Provenance: each value below was estimated by a machine-learned model emulating the named method, and none was calculated or measured. Some random noise has been added.

Using surrogate DFT-r2SCAN, we find that the relaxed work of separation (impurity left on the energetically preferred surface) for Cu(111) on rutile-type IrO2(101) with 1.4e15 atoms/cm² of C where the two meet (remark: not checked against measurements) is about 0.9 J m-2.
For an interface holding N at a dose of 7.2e14 cm^-2 between Cu(111) and spinel-type MgGa2O4(001) (remark: this method failed a lab check: a work of adhesion's change between two substrates), the work of separation (relaxed, with the impurity staying on whichever surface gives the lower energy) expected from surrogate r2SCAN+rVV10 is 0.35 J m-2.
For the interface between Ga(010) and fluorite-type NiSi2(110) containing 1 ML of B (remark: not checked against measurements), the separation energy per unit area (after relaxation, impurity kept on the side that minimizes the energy) expected from surrogate DFT-r2SCAN is 1.6 J m-2.
[surrogate r2SCAN+rVV10] The work of separation for RuAl(110) deposited over an amount of Cl equivalent to 2/3 ML on α-MoB-type MoB(112) (remark: this method has passed no lab check, and failed one on pairs that react) is 0.8 J m-2.
Note that the surrogate DFT-r2SCAN relaxed interfacial work of separation for Sb(0001) on MnP-type NiSi(011) with 5.0e14 F atoms per square centimetre trapped beneath the film (remark: not checked against measurements) is 0.17 J m-2.
Result for the Rh(111)/wurtzite-type ZnO(10-10) boundary decorated with an amount of H equivalent to 1/3 ML (remark: not checked against measurements), surrogate DFT-r2SCAN level, relaxed work of separation (cost per unit area of detaching the film, with the impurity on the more favourable face): 1.15 J m-2.
Entry for the Rh(001)/zircon-type ScPO4(100) boundary decorated with F at a coverage of 0.31 ML (remark: this method failed a lab check: a work of adhesion's change between two substrates): surrogate r2SCAN+rVV10 relaxed interfacial work of separation = 1.2 J m-2.
In the case of Pd(001) on ζ-Fe2N-type W2C(111) with 5.1e14 atoms/cm² of C where the two meet (remark: not checked against measurements), the relaxed separation work (lower of the values for leaving the impurity on the film or on the substrate) from surrogate DFT-r2SCAN is 2.73 J m-2.
Within the surrogate r2SCAN+rVV10 approximation, the work of separation for Os(0001) bonded to monoclinic tungsten trioxide-type WO3(001) with C at 0.18 monolayer coverage in between (remark: this method failed a lab check: a work of adhesion's change between two substrates) takes the value 1.1 J m-2.
Method: surrogate DFT-r2SCAN; property: relaxed separation work (lower of the values for leaving the impurity on the film or on the substrate); structure: a film of Pd(111) on olivine-type BeAl2O4(100) with 1.2e15 H atoms per square centimetre at the interface (remark: not checked against measurements); value: 1.1 J m-2.
